Values estimated by a neural network for materials that may not exist.

We ran ML-r2SCAN+rVV10 with HSE06 band edges on the fluorite-structured ThO2(111)/Pd(001) interface and found that its barrier height Φ_Bn is 3.06 eV.
We ran ML-r2SCAN+rVV10 with HSE06 band edges on the lithium niobate-structured LiTaO3(10−10)/Pb(001) interface and found that its barrier height Φ_Bn is 1.11 eV.
We ran ML-r2SCAN+rVV10 with HSE06 band edges on the GeO2(0001) (quartz type)/Pd(111) interface and found that its barrier height Φ_Bn is 0.70 eV.
When the rock salt-structured KCl(110)/Pb(111) interface is calculated with ML-r2SCAN+rVV10 with HSE06 band edges, the barrier height Φ_Bn is 2.77 eV.